Approximate values from a learned model for known or invented materials (not simulated directly)

| Crystal | Space group | Case | Theory | Remark | Result |
|---|---|---|---|---|---|
| Ba3CaW2O9 | Pc | - | ML-r2SCAN+U | - | electron band mass 1.80 m₀ |
| LiYVO4 | No. 26 | - | ML-r2SCAN+U | - | ΔH_f -3.02 eV atom⁻¹ |
| amorphous S oxynitride with 20% N | - | - | an ML model of a learned potential | - | mass density (ρ) 3.01 g cm⁻³ |
| Ca2AsO4 | C2/m | neutral O vacancy, O-rich | ML-r2SCAN | - | formation energy 2.66 eV |
| NaFe(SiO3)(SeO3) | No. 148 | (0001)-oriented surface | ML-r2SCAN+U+rVV10 | - | surface energy 0.29 J/m2 |
| K8Al2O7 | No. 14 | at 300 K | ML-r2SCAN | - | lattice thermal conductivity κ_l in the absence of isotopic disorder 1.01 W m⁻¹ K⁻¹ |
| SrTa2Ti3In2O15 | P4/nmm | N on O's site | ML-r2SCAN with HSE06 band edges | further charges may be stable | trap level E_t − E_v (1+/0) 1.16 eV |
| amorphous 68.4CaO-16.4Ta2O5-15.1Y2O3 (mol%) | - | - | ML-r2SCAN+rVV10 | a learned potential made the glass | E_form -3.35 eV atom⁻¹ |